{"compound": "K₃CaNp₂O₉", "space_group": "#156", "method": "ML-r2SCAN+U", "hole mass [m_e]": 16.2}
{"compound": "RbCdBr3", "space_group": "Cmc21", "method": "ML-r2SCAN+rVV10", "hole mass [m_e]": 2.32}
{"compound": "AgAlBr4", "space_group": "I-4", "method": "ML-r2SCAN+rVV10", "hole mass [m_e]": 3.8}
{"compound": "Tl₂ZnF₄", "space_group": "#11", "method": "ML-r2SCAN+rVV10", "hole mass [m_e]": 1.71}
{"compound": "CaZnTeSe", "space_group": "Cmc21", "method": "ML-r2SCAN", "hole mass [m_e]": 0.60}
{"compound": "BaFe₂(P₂Se₇)₂", "space_group": "#2", "method": "ML-r2SCAN+U", "hole mass [m_e]": 3.17}
{"compound": "La2SbH3", "space_group": "P-3m1", "method": "ML-r2SCAN", "hole mass [m_e]": 0.46}
{"compound": "C10H8Cl2I2N2Pd", "space_group": "C2/c", "method": "ML-r2SCAN+rVV10", "hole mass [m_e]": 6.6}
{"compound": "C16H24Cl4N2Cu", "space_group": "C2", "method": "ML-r2SCAN+rVV10", "hole mass [m_e]": 15.6}
{"compound": "C₁₁H₁₈N₂Sn", "space_group": "#187", "method": "ML-r2SCAN+rVV10", "hole mass [m_e]": 3.8}
{"compound": "CsHgClF₂", "space_group": "#11", "method": "ML-r2SCAN+rVV10", "hole mass [m_e]": 3.23}
{"compound": "CaMn₁₆O₃₂", "space_group": "#6", "method": "ML-r2SCAN+U", "hole mass [m_e]": 12.2}
{"compound": "LiCaCuSnS4", "space_group": "I-4", "system": "carriers: both", "method": "ML-HSE06 with spin-orbit coupling where it matters, averaged at 300 K", "mean hole mass in HSE06 [mₑ]": 1.60}
{"compound": "Ba₂Sr₂Si₄PdSe₁₁", "space_group": "#33", "method": "ML-r2SCAN+rVV10, averaged at 300 K", "mean hole mass [mₑ]": 3.2}
{"compound": "Ca₃PF₃", "space_group": "#214", "method": "ML-r2SCAN+rVV10", "hole mass [m_e]": 3.9}
{"compound": "PbOF2", "space_group": "P21/c", "method": "ML-r2SCAN", "hole mass [m_e]": 3.18}